Surrogate-model predictions

Within ML-r²SCAN+rVV10, hexagonal WC (11-20)/rhombohedral La4Ti3O12 (0001) (remark: this method failed a lab check: work of separation) is found to have an interfacial work of separation of 2.42 J/m^2.

tetragonal NbP (103)/C11b TaNi2 (112) was studied in ML-r²SCAN+rVV10, where its interfacial work of separation equals 3.94 J/m^2.